ML estimates for real and hypothetical materials (not simulated directly).

ML-r2SCAN+rVV10 run on Al2GaTe4 in I-42m, #121 finished: absorptive part of the interband relative permittivity at 0.75 eV = 1.40
ML-DFT-r2SCAN run on Nb2VC2 in C2/m, #12 finished: absorptive part of the interband relative permittivity at 0.75 eV = 41.8
ML-DFT-r2SCAN run on ZrSc4Ga5 in P4/mmm, #123 finished: absorptive part of the interband relative permittivity at 0.75 eV = 32.5
ML-DFT-r2SCAN run on Mg6Si2Mo3PdC2 in Amm2, #38 finished: absorptive part of the interband relative permittivity at 0.75 eV = 27.0
ML-r2SCAN+rVV10 run on Ca2AgSb in Fm-3m finished: absorptive part of the interband relative permittivity at 0.75 eV = 31.9
ML-DFT-r2SCAN run on LaCrGa in Pnma finished: absorptive part of the interband relative permittivity at 0.75 eV = 33.1
ML-r2SCAN+rVV10 run on Ni2YMgN in P4/mmm finished: absorptive part of the interband relative permittivity at 0.75 eV = 25.0
ML-DFT-r2SCAN run on Pd2Cu8Zn in P-1, #2 finished: absorptive part of the interband relative permittivity at 0.75 eV = 25.8
ML-DFT-r2SCAN run on Ni2RhSi6 in Cmmm, #65 finished: absorptive part of the interband relative permittivity at 0.75 eV = 29.7
ML-r2SCAN+U run on YSc2O6 in P-31m finished: absorptive part of the interband relative permittivity at 0.75 eV = 5.4
ML-DFT-r2SCAN run on Cu10GeMo9Au2 in P-62m, #189 finished: absorptive part of the interband relative permittivity at 0.75 eV = 60
ML-DFT-r2SCAN run on HoPd2Pt2 in I4/mmm, #139 finished: absorptive part of the interband relative permittivity at 0.75 eV = 43.1
ML-DFT-r2SCAN run on YNi2Mg in P63/mmc, #194 finished: absorptive part of the interband relative permittivity at 0.75 eV = 45.8
ML-DFT-r2SCAN run on Ir2Ru6S3O in Pnnm finished: absorptive part of the interband relative permittivity at 0.75 eV = 39.1
ML-DFT-r2SCAN run on BaPdInN in P4/nmm, #129 finished: absorptive part of the interband relative permittivity at 0.75 eV = 16.9
ML-DFT-r2SCAN run on Sr3Sc2 in R-3, #148 finished: absorptive part of the interband relative permittivity at 0.75 eV = 39.5
ML-DFT-r2SCAN run on Ba2Sr6Au in Fm-3m, #225 finished: absorptive part of the interband relative permittivity at 0.75 eV = 35.0
ML-DFT-r2SCAN run on YFe4Se12 in Im-3, #204 finished: absorptive part of the interband relative permittivity at 0.75 eV = 9.4
ML-DFT-r2SCAN run on LaIr2Zn2 in P4/nmm, #129 finished: absorptive part of the interband relative permittivity at 0.75 eV = 36.2
ML-DFT-r2SCAN run on LaNi2Sb2 in P4/nmm, #129 finished: absorptive part of the interband relative permittivity at 0.75 eV = 36.4
ML-DFT-r2SCAN run on MnRu5P in P4/mmm, #123 finished: absorptive part of the interband relative permittivity at 0.75 eV = 88
ML-DFT-r2SCAN run on Co2CuPt in I4/mmm, #139 finished: absorptive part of the interband relative permittivity at 0.75 eV = 52
ML-DFT-r2SCAN run on La3Au2Al4 in C2/m, #12 finished: absorptive part of the interband relative permittivity at 0.75 eV = 42.5
ML-DFT-r2SCAN run on Sc2PtGe in P21/m finished: absorptive part of the interband relative permittivity at 0.75 eV = 31.9